ML-r2SCAN gives MgNi4As2 (P4_2/mnm, #136) a resistivity at 300 K of 30 μΩ cm.
ML-r²SCAN+rVV10 gives a LiF(100) (Fm-3m)/ZnSe(110) (F-43m) stack (remark: this method failed a lab check) a work of separation of 0.2 J/m².
ML-r²SCAN+rVV10 with HSE06 band edges predicts that In6S7(101) (P2_1/m) deposited on Si(100) (Fd-3m) has a valence offset (film less substrate) of 0.2 eV.
ML-r²SCAN+rVV10 predicts that Rb2Ag4Hg3I9Cl3 (P-1, #2) has a mean electron effective mass of 0.4 electron masses.